Estimates, from a fitted model

Table. ML-estimated refractive index.
N₂H₈SeCl₆, 1.76
Li₉Cd₂P₇O₂₄, 1.58
CsZnF₃ (cesium zinc trifluoride), 1.51
Ni₃N₂O₈, 1.89
GeNiO₃, 2.02
Na₃FeC₆N₆ [P2₁/c], 1.56
CsBaF₃, 1.46
(NH₄)₂Cd₂(SeO₄)₃, 1.71
BaAl₂C₂O₈, 1.55
K₂PtI₄ [P4/mmm], 2.02
KBi₂Sb₃O₁₁, 2.11
K2PdBr6, 2.43
TmP₂H₆NO₆, 1.62
Sm2Sc4S9, 2.79
Al₂Sn₁₂Se₆S₉, 3.52
FeH3, 2.50